These calculated values have been blurred a little, so none is exact

[approximate HSE06] wurtzite AlN, Ge on Al's site next to Si on Al's site: charge-neutral pair binding energy = 2.28 eV